Task: estimate the ML-r2SCAN+D4 result for MnFeSi5 (F222).
Answer: bulk modulus K 178 GPa

Q: What does ML-HSE give for C16H30N2O4 (C2)?
A: The predicted band gap is 6.5 eV.

Q: What does ML-HSE06 with spin-orbit coupling where it matters give for Cs6K2Zn9Cd3S16 (P21/c) (carriers: both)?
A: The effective mass of electrons is 0.3 m₀.

Q: What does ML-r²SCAN give for the VPt3/c-BN(001) metal-semiconductor junction?
A: The interface energy per unit area is 3.7 J m⁻².

Task: estimate the ML-r2SCANh result for ScCu5BSbSeO6 (P21/m).
Answer: high-frequency relative permittivity 6.2

Q: What does ML-r2SCAN on a learned potential's paths give for interstitial Y diffusion in cubic InY3P4 (P-43m) (ion charge: 3, path: the easiest)?
A: The diffusion energy barrier is 1.4 eV.

Task: estimate the ML-r²SCAN result for the tetragonal MnPd5S (110) surface (P4/mmm).
Answer: workfunction 4.6 eV

Task: estimate the ML-r²SCAN result for orthorhombic Ho2NiGe6 (Amm2).
Answer: E_form -0.5 eV per atom

Q: What does ML-r2SCAN+rVV10 with HSE06 band edges give for ML phosphorene supported on Co(10-10) (remark: this method failed a lab check)?
A: The electron barrier height is 0.6 eV.

Q: What does ML-r2SCAN+rVV10 give for tetragonal ordered Ga0.5Al0.5Se0.5S0.5 (I-4)?
A: The predicted band gap is 1.8 eV.

Q: What does ML-r²SCAN give for V_Sr^{0} in orthorhombic SrCoOS (Cmcm) (μ_Sr at the Sr-rich limit)?
A: The defect formation energy is 5.6 eV.

Task: estimate the ML-r2SCAN+rVV10 result for tetragonal CuGaSiTe4 (I-4) (remark: without LO-TO splitting).
Answer: highest phonon wavenumber at q = 0 (without LO–TO splitting) 350 1/cm

Q: What does ML-r²SCAN give for orthorhombic V2Zn3B2O11 (Cmc21) (calculated at 300 K)?
A: The lattice thermal conductivity κl in the absence of isotopic disorder is 2.8 W m-1 K-1.

Q: What does ML-r2SCAN+U give for Ag7Ni5S12 (C2/m)?
A: The bulk modulus K is 73 GPa.

Task: estimate the ML-r2SCAN+rVV10 result for hexagonal Eu2Ba (P63/mmc).
Answer: shear modulus 8 GPa

Q: What does ML-r²SCAN give for Ca2TiPd3Al4 (P-4m2)?
A: The E_form is -0.6 eV per atom.

Task: estimate the ML-r²SCAN result for tetragonal Ag5SiSn (I-42m).
Answer: bulk modulus K 92 GPa

Task: estimate the ML-HSE result for amorphous Sc56Si44 oxynitride with 30% N (remark: a learned potential made the glass).
Answer: predicted electronic gap counting tail states 4.2 eV

Q: What does ML-r2SCAN with HSE06 band edges give for Cr_Ga in orthorhombic Ba2InGaO5 (Imma) (remark: further charges may be stable)?
A: The charge-state transition level (+/0) referenced to the VBM is 1.9 eV.

Q: What does ML-HSE give for interstitial H in In2AsP (P-4m2) (remark: further charges may be stable)?
A: The charge-state transition level (+/0) referenced to the VBM is 0.9 eV.

Q: What does ML-r²SCAN give for rhombohedral K2Na2ScIn3O8 (R-3m)?
A: The static dielectric constant ε0 is 11.

Task: estimate the ML-r2SCAN, quasi-harmonic to first order result for Hf3PdRh2Al2 (Pmmm).
Answer: r²SCAN orientation-averaged coefficient of linear thermal expansion at 300 K 9 ppm/°C

Q: What does ML-r²SCAN give for monoclinic Pa3Cu3As4P3 (C2/m)?
A: The E_form is -0.8 eV per atom.

Task: estimate the ML-r2SCAN with HSE06 band edges result for the Sc3RuC4/AlGaAs2(001) metal-semiconductor junction (remark: this method failed a lab check).
Answer: electron barrier height 0.6 eV

Q: What does ML-r²SCAN give for monoclinic NaSrHgCdGeTe (P21/m)?
A: The shear modulus is 17 GPa.

Q: What does an ML model of a dielectric-dependent hybrid with spin–orbit coupling give for the interface of β-Al0.25In0.5Ga1.25O3 with β-Ga2O3 on a (−201) β-Al0.25Ga1.75O3 substrate (remark: this method failed a lab check)?
A: The valence band offset ΔEv (positive if lower in the second layer) is 0.4 eV.

Q: What does ML-r²SCAN give for V_Sn^{0} in trigonal LaScCu2Sn2 (P-3m1) (μ_Sn at the Sn-rich limit)?
A: The defect formation energy is 3.2 eV.

Task: estimate the ML-r2SCAN+rVV10 result for amorphous Zn0.47In0.3Si0.23O1.38 (remark: a learned potential made the glass).
Answer: ΔEf -2.0 eV per atom

Task: estimate the ML-r²SCAN result for tetragonal Na7O2I3 (I4/mmm).
Answer: predicted band gap 2.9 eV

Task: estimate the ML-r2SCAN with HSE06 band edges result for the TaNi2Ga/AlGaN2(10-10) metal-semiconductor junction (remark: this method failed a lab check).
Answer: electron barrier height 1.7 eV

Task: estimate the ML-HSE result for the orthorhombic Sr2YGaTe5 (110) surface (Cmc21) (from the bulk band edges).
Answer: ionization potential 5.6 eV

Task: estimate the ML-r²SCAN result for the (130) surface of CaLuCuSe3 (Cmcm) (from the bulk band edges).
Answer: ionization potential 4.4 eV